Estimates for ideal, clean interfaces

estimated r²SCAN+rVV10 run on cadmium chloride (0001) [R-3m] with a ScPt3 (111) [Pm-3m] overlayer (remark: this method failed a lab check: work of separation) finished: work of separation = 0.5 J/m²
estimated r²SCAN+rVV10 run on P63/mmc MnAs(10-10) on Fm-3m Co2FeAl(110) finished: work of separation = 2.4 J/m²
estimated r²SCAN+rVV10 run on Pm-3m TbHg(100) on Fd-3m LuRh2(111) finished: work of separation = 3.7 J/m²
estimated r²SCAN+rVV10 run on Pm-3m YPt3(100) on Pbcn AlTaO4(010) (remark: this method failed a lab check: work of separation) finished: work of separation = 1.5 J/m²
estimated r²SCAN+rVV10 run on trinickel silicide (110) [Pm-3m] with a nickel arsenide (10-11) [P63/mmc] overlayer finished: work of separation = 3.7 J/m²
estimated r²SCAN+rVV10 run on P41212 Ti5Si4(001) on P4/mmm Ba2Nb5O9(001) finished: work of separation = 2 J/m²
estimated r²SCAN+rVV10 run on I4122 CdAs2(100) on P3221 SiO2(10-10) finished: work of separation = 1.3 J/m²
estimated r²SCAN+rVV10 run on vanadium (110) [Im-3m] with a TmMg (100) [Pm-3m] overlayer finished: work of separation = 3 J/m²
estimated r²SCAN+rVV10 run on lanthanum (001) coating on barium fluoride (110) (fluorite type) (remark: this method failed a lab check: a work of adhesion's change between two substrates) finished: work of separation = 0.7 J/m²
estimated r²SCAN+rVV10 run on Y3Ge5 (001) [Fdd2] with a dysprosium (10-10) [P63/mmc] overlayer finished: work of separation = 2.5 J/m²
estimated r²SCAN+rVV10 run on gallium (010) coating on Pd-terminated PdCoO2 (0001) (delafossite type) (remark: this method has passed no lab check, and failed one on pairs that react) finished: work of separation = 4.1 J/m²
estimated r²SCAN+rVV10 run on bismuth dioxide (11-1) [C2/c] with a Pt5Se4 (001) [P21/c] overlayer (remark: this method failed a lab check: work of separation) finished: work of separation = 0.6 J/m²
estimated r²SCAN+rVV10 run on Be(0001) on C(0001) (graphite structure) (remark: this method failed its lab check) finished: work of separation = 0.3 J/m²
estimated r²SCAN+rVV10 run on calcium stannate (010) [Pnma] with a NbPd3 (001) [I4/mmm] overlayer (remark: this method failed a lab check: work of separation) finished: work of separation = 3.8 J/m²
estimated r²SCAN+rVV10 run on Ta5B6 (010) [Cmmm] with a LaNi2 (100) [Fd-3m] overlayer finished: work of separation = 4.5 J/m²
estimated r²SCAN+rVV10 run on gallium fluoride (10-14) [R-3c] with an indium (110) [I4/mmm] overlayer (remark: this method failed a lab check: work of separation) finished: work of separation = 0.5 J/m²
estimated r²SCAN+rVV10 run on YMg (100) [Pm-3m] with a PrHg (111) [Pm-3m] overlayer finished: work of separation = 2 J/m²
estimated r²SCAN+rVV10 run on BaAu2O4 (100) [I41/a] with a Ta5B6 (010) [Cmmm] overlayer (remark: this method failed a lab check: work of separation) finished: work of separation = 4.9 J/m²
estimated r²SCAN+rVV10 run on Ba2ZnN2 (001) [I4/mmm] with a molybdenum phosphide (10-10) [P-6m2] overlayer (remark: this method failed a lab check: work of separation) finished: work of separation = 1.2 J/m²
estimated r²SCAN+rVV10 run on tantalum (110) [Im-3m] with an actinium (110) [Fm-3m] overlayer finished: work of separation = 2.3 J/m²
estimated r²SCAN+rVV10 run on ErMg (110) [Pm-3m] with a Cr3C (001) [Pnma] overlayer finished: work of separation = 3.6 J/m²
estimated r²SCAN+rVV10 run on Cu3Au (111) coating on titanium disilicide (001) (C54 structure) (remark: this method has passed no lab check, and failed one on pairs that react) finished: work of separation = 3.1 J/m²
estimated r²SCAN+rVV10 run on P4/nmm ZrSiSe(001) on P-6m2 WC(10-10) finished: work of separation = 0.4 J/m²
estimated r²SCAN+rVV10 run on Pnma YCrO3(100) on I4/mmm Ba4As2O(001) finished: work of separation = 1.4 J/m²